# Values estimated by a neural network (not first-principles results)

We ran ML-r²SCAN+rVV10 with HSE06 band edges on single-layer PdS<sub>2</sub> in contact with AuAl<sub>2</sub> (111) (remark: this method failed a lab check) and found that its electron barrier is 0.65 eV.
We ran ML-DFT (r2SCAN) on LaSeO<sub>3</sub>Cl (P2<sub>1</sub>2<sub>1</sub>2<sub>1</sub>) and found that its mean electron effective mass is 7.4 m_e.
We ran ML-r²SCAN+rVV10 on BL AgPo (remark: this method failed a lab check) and found that its work of separation is 0.387 J/m².
When the (10-10) surface of Hf3Co2Au3 (P-62m) is calculated with ML-DFT (r2SCAN), the surface energy is 1.79 J/m2.
We ran ML-DFT (r2SCAN) on ZnSi2O5 (Cmme) and found that its hole mass is 3.5 m_e.
When substitutional vanadium on the Zn site in kesterite ZnAg<sub>2</sub>SiSe<sub>4</sub> is calculated with ML-hybrid DFT (HSE06) (remark: further charges may be stable), the transition level above valence band (+1/0) is 0.95 eV.
We ran ML-r²SCAN+rVV10 with HSE06 band edges on the Nb<sub>2</sub>O<sub>5</sub> (100)/Au (001) interface and found that its electron barrier is 0.42 eV.
We ran ML-r²SCAN+rVV10 on single-layer SnO in contact with In (101) and found that its unrelaxed work of separation is 0.37 J/m².
We ran ML-DFT (r2SCAN) on MgB<sub>9</sub>Se (R-3m) and found that its hole mass is 0.68 m_e.
When Cu<sub>6</sub>NaSe<sub>4</sub> (R-3m) is calculated with ML-hybrid DFT (HSE06), the predicted band gap is 0.00 eV.
When the xenotime TbPO<sub>4</sub> (100)/orthorhombic Sb<sub>2</sub>S<sub>3</sub> (100) heterointerface is calculated with ML-r²SCAN+rVV10 with HSE06 band edges (remark: 4f levels left out), the valence offset (film less substrate) is -2.70 eV.
We ran ML-r²SCAN+U on Fe<sub>2</sub>Sr<sub>3</sub>O<sub>6</sub> (105) (I4/mmm) and found that its surface energy is 1.08 J/m2.
When the Ba<sub>Te</sub> defect in BeBaTe<sub>2</sub> (Pmn2<sub>1</sub>) is calculated with ML-hybrid DFT (HSE06) (remark: further charges may be stable), the transition level above valence band (+1/0) is 1.51 eV.
We ran ML-DFT (r2SCAN) on the a-SiO<sub>2</sub>/a-HfO<sub>2</sub> interface with Sn–Ac oxide interlayer (cation ratio 75:25) (remark: a learned potential made the glass; this method failed a lab check; the HfO2 is largely crystalline) and found that its threshold shift is -0.219 V.
We ran ML-DFT-PBEsol on LaSiC (Pmmm) and found that its formation energy is -0.44 eV/atom.
We ran ML-DFT (r2SCAN) on Zn<sub>6</sub>CuPdBa<sub>2</sub> (Fm-3m) and found that its shear modulus is 24.9 GPa.